Estimated by a model fitted to DFT

We ran estimated HSE06 hybrid DFT on a lithium–strontium defect pair (Li_Hf–Sr_Hf) in baddeleyite-type hafnium oxide and found that its binding energy of the complex (energy cost of separating the pair) for neutral pair from neutral constituents is 1.71 eV. When a germanium–lithium defect pair (Ge_C–Li_i) in cubic diamond (carbon) is calculated with estimated HSE06 hybrid DFT, the binding energy of the complex (energy cost of separating the pair) for Ge_C× + Li_i× ⇌ (Ge_C–Li_i)× is 0.67 eV. We ran estimated HSE06 hybrid DFT on La on Ga's site next to interstitial Ga in wurtzite GaN in P63mc and found that its binding energy of the complex (energy cost of separating the pair) for La_Ga× + Ga_i• + 2 e⁻ ⇌ (La_Ga–Ga_i)′ is 0.52 eV. We ran surrogate HSE06 hybrid DFT on an oxygen–fluorine defect pair (O_Al–F_i) in corundum (alumina) and found that its binding energy of the complex (energy cost of separating the pair) for O_Al′′′ + F_i′ ⇌ (O_Al–F_i)′′′′ is 0.12 eV.